Machine-learning estimates, not calculations

| crystal | system | functional | remark | result |
|---|---|---|---|---|
| 2H-WS₂ | Ca–Be complex (CaW–BeW) | surrogate HSE06 hybrid DFT | shallow levels aren't counted | transition level above valence band (0/-1) 0.43 eV |
| sinoite (Si₂N₂O) | Cu–Hf complex (Cuᵢ–Hf_{Si}) | ML-predicted HSE06 hybrid DFT | - | binding energy (positive if they attract) (Hf_Si(0) + Cu_i(-1) → Hf_Si–Cu_i(-1)) 1.13 eV |